A fitted model's guesses for possibly hypothetical materials

| Crystal | Symmetry | Functional | Result |
|---|---|---|---|
| SrCaCd6Se8 | P31m | ML-r2SCAN and r2SCAN+rVV10 | electronic contribution to the dielectric constant 5.61 |
| Au2CaO4 | I4_1/a, tetragonal | ML-HSE06 | electronic contribution to the dielectric constant 5.44 |
| MnHCO3 | P2_1, monoclinic | ML-r2SCAN+U | electronic contribution to the dielectric constant 2.89 |
| SrK3Ge4NO13 | P321, trigonal | ML-r²SCAN | electronic contribution to the dielectric constant 2.70 |
| Li3CaVS4O5 | C2 | ML-r²SCAN | electronic contribution to the dielectric constant 4.24 |
| ordered CsYMo1.5W0.5O8 | P1, triclinic | ML-HSE06 | electronic contribution to the dielectric constant 3.15 |
| Ge3MoSe2O15 | P-1, triclinic | ML-r²SCAN | ion-clamped dielectric constant (r²SCAN) 3.71 |
| Tl3Pa3K6Se17S | P-1, triclinic | ML-HSE06 | electronic contribution to the dielectric constant 6.07 |